hexagonal CuCs$_2$O$_2$ (P6/mmm, no. 191), neutral cesium vacancy, cesium chemical potential at its upper limit
functional: ML-r2SCAN+U
defect formation energy: 2.7 eV

tetragonal ordered Hf$_{0.75}$Zr$_{0.25}$O$_2$ (I$\bar{4}$2m, no. 121), neutral oxygen vacancy, oxygen chemical potential at its upper limit
functional: ML-DFT (r2SCAN)
defect formation energy: 6.4 eV

trigonal SnAl$_2$As$_2$Se$_7$ (P$\bar{3}$1c, no. 163), neutral selenium vacancy, selenium chemical potential at its upper limit
functional: ML-r2SCAN+rVV10
defect formation energy: 1.6 eV

cubic ZrCu$_4$Y (F$\bar{4}$3m, no. 216), neutral yttrium vacancy, yttrium chemical potential at its upper limit
functional: ML-DFT (r2SCAN)
defect formation energy: 1.6 eV

cubic InAuPdMg (F$\bar{4}$3m, no. 216), neutral magnesium vacancy, magnesium chemical potential at its upper limit
functional: ML-DFT (r2SCAN)
defect formation energy: 1.5 eV

TaO(PO4) (Pca21), neutral O vacancy, O-rich
functional: ML-DFT (r2SCAN)
defect formation energy: 4.6 eV

MnFe2Co (Fm-3m), neutral Fe vacancy, Fe-rich
functional: ML-DFT (r2SCAN)
defect formation energy: 1.6 eV

ScOBr (P4/nmm), neutral Sc vacancy, Sc-rich
functional: ML-r2SCAN+rVV10
defect formation energy: 12.9 eV